hexagonal Ba₂Y₃Si₃O₁₂F in P6₃/m was studied in ML-r2SCAN, where its hole effective mass equals 7 m_e.
amorphous As25Sb15Si8Te52 was studied in ML-r2SCAN+D3 (remark: a learned potential made the glass), where its predicted energy gap excluding band tails equals 1.1 eV.